Estimates, from a fitted model

For each compound: ML-estimated enthalpy of formation [eV atom⁻¹]; ML-estimated elastic modulus [GPa]; ML-estimated linear coefficient of thermal expansion [ppm/K]; ML-estimated Hill shear modulus [GPa]
CeNiEu -0.23 38.9 17.4 15.2
Cs2NaNdBr6 -2.2 21.6 35.9 8.6
Bi3Rh -0.16 63 13.6 23.2
La5Sn3 -0.79 70 12.5 27.2
MgCu -0.10 81 23.8 31.8
Zr2S3 -1.8 114 10.8 46.0
CaGaPbO4F (C2/c) -2.2 121 9.4 45.9
indium trichloride (R-3) -1.4 20.7 29.9 8.1